Predictions of a model fitted to DFT for known or invented materials (not first-principles results)

Task: estimate the ML-r2SCAN with HSE06 band edges result for the O(i) defect in monoclinic Sr2Bi2O5 (strontium bismuth oxide) [C2/m] (remark: further charges may be stable).
Answer: (0/−) CTL above the VBM 1.39 eV

Task: estimate the ML-r2SCAN with HSE06 band edges result for the F(O) defect in cubic SrY2O4 (strontium yttrium oxide) [Fd-3m] (remark: further charges may be stable).
Answer: (+/0) CTL above the VBM 5.09 eV

Q: What does ML-r2SCAN+rVV10 with HSE06 band edges give for the Ge(Al) defect in tetragonal ordered In0.75Al0.25Sb [I-42m] (remark: further charges may be stable)?
A: The (+/0) CTL above the VBM is 0.82 eV.

Q: What does ML-HSE06+SOC give for In0.3125Al0.3125Ga0.375N/In0.25Ga0.75N on GaN(0001) (remark: this method failed a lab check)?
A: The conduction band offset of In0.25Ga0.75N with respect to In0.3125Al0.3125Ga0.375N is -0.19 eV.

Q: What does ML-r2SCAN+rVV10 give for cubic Rb2CrS3 (rubidium chromium sulfide) [Fd-3m]?
A: The predicted energy band gap is 0.11 eV.

Q: What does ML-r2SCAN with hybrid band edges give for Si with an a-Be0.9Zr0.1O1.1 overlayer (remark: a learned potential made the glass; this method failed a lab check)?
A: The conduction band offset of Be0.9Zr0.1O1.1 with respect to Si is 2.36 eV.

Task: estimate the ML-r2SCAN result for a stack with Tl oxide between amorphous SiO2 and amorphous HfO2 (remark: a learned potential made the glass; this method failed a lab check; the HfO2 is largely crystalline).
Answer: threshold voltage shift -1.157 V

Task: estimate the ML-r2SCAN+rVV10 result for the neutral Va(S) defect in tetragonal YAgS2 (yttrium silver sulfide) [P-42_1m] (at the S-rich extreme).
Answer: defect formation energy 3.09 eV

Task: estimate the ML-r2SCAN+rVV10 result for LiGeCdSe3 [P4].
Answer: effective mass of a hole (m*_h) 1.34 m₀

Task: estimate the ML-r2SCAN result for tetragonal K2UO4 (potassium uranium oxide) [I4/mmm] (T = 300 K).
Answer: κ_lat without phonon-isotope scattering 3.4 W m-1 K-1

Task: estimate the ML-r2SCAN+rVV10 result for Cr2Cu3B4Te12 [P2/c].
Answer: formation energy per atom -0.06 eV/atom

Task: estimate the ML-r2SCAN with HSE06 band edges result for the Li(Zn) defect in monoclinic Ca5ZnO6 (calcium zinc oxide) [C2/m] (remark: further charges may be stable).
Answer: (0/−) CTL above the VBM 0.78 eV

Q: What does ML-r2SCAN with hybrid band edges give for SiGe3 with an a-Zn0.6Zr0.4O1.02N0.25 overlayer (remark: a learned potential made the glass; this method failed a lab check)?
A: The conduction band offset of Zn0.6Zr0.4O1.02N0.25 with respect to SiGe3 is 1.08 eV.

Task: estimate the ML-r2SCAN result for hexagonal La(BF4)3 [P6_3/m].
Answer: static relative permittivity 4.97

Q: What does ML-HSE06 give for tetragonal Ta2Mo2O11 (tantalum molybdenum oxide) [P-4]?
A: The predicted energy band gap is 3.62 eV.

Task: estimate the ML-HSE06 result for the (0001) surface of BeSe [P-3m1] (from the bulk band edges).
Answer: ionisation energy 6.43 eV

Task: estimate the ML-r2SCAN result for orthorhombic ZrSn8Sb6MoAu2 [Cmc2_1].
Answer: modulus of rigidity 28.5 GPa

Task: estimate the ML-r2SCAN on a learned potential's paths result for Cd diffusing interstitially in orthorhombic intermetallic Ca3Cd8 [Immm] (path: the easiest).
Answer: migration energy barrier 0.17 eV

Task: estimate the ML-r2SCAN+D3 result for melt-quenched amorphous Ga0.12Ge0.13Se0.75 (remark: a learned potential made the glass).
Answer: predicted bandgap without tail states 1.54 eV

Task: estimate the ML-r2SCAN result for the YPd3–AlN(0001) interface.
Answer: interfacial energy γ 1.69 J/m^2

Q: What does ML-r2SCAN+rVV10 give for orthorhombic SbPtSe4 [Imma]?
A: The free-carrier plasma frequency is 2.37 eV.

Task: estimate the ML-PBEsol result for tetragonal Ta5Li2Te2 (tantalum lithium telluride) [I4/mmm].
Answer: modulus of rigidity 28.1 GPa

Task: estimate the ML-PBEsol+SOC result for triclinic Ta4GaIr5Pd8Au3 [P1].
Answer: electron-phonon resistivity at 300 K 42.2 uOhm cm

Q: What does ML-HSE06+SOC give for the InGaAs (In content 81.25%)–AlSb heterointerface (substrate: In0.625Al0.375As(001)) (remark: this method failed a lab check)?
A: The valence band offset of In0.8125Ga0.1875As with respect to AlSb is -0.36 eV.

Q: What does ML-r2SCAN give for rhombohedral intermetallic TiV2Tc2 [R-3m]?
A: The free-carrier plasma frequency is 4.68 eV.

Q: What does ML-r2SCAN give for a (0001) slab of rhombohedral Zn3Al2Se6 (zinc aluminum selenide) [R3]?
A: The ionisation energy is 5.86 eV.

Task: estimate the ML-r2SCAN result for Zr2Ni3 [Fdd2].
Answer: formation energy per atom -0.39 eV/atom

Q: What does ML-r2SCAN+U and HSE06 give for monoclinic Ra3Mo2O9 (radium molybdenum oxide) [Cm]?
A: The optical permittivity ε_opt is 3.98.

Q: What does ML-r2SCAN+rVV10 give for the (100) surface of HfZr3O8 [P-4m2]?
A: The ionisation energy is 6.46 eV.

Task: estimate the ML-r2SCAN result for Fe3RuO7 [R3m] (at 300 K).
Answer: κ_lat without phonon-isotope scattering 5.6 W m-1 K-1

Q: What does ML-HSE06 give for monoclinic In3YSe6 (indium yttrium selenide) [C2]?
A: The optical permittivity ε_opt is 7.61.

Task: estimate the ML-r2SCAN with HSE06's shift result for melt-quenched amorphous Ga0.15Ge0.16Si0.59Te0.1 (remark: a learned potential made the glass; this method failed a lab check).
Answer: predicted optical band gap (Tauc) 0.94 eV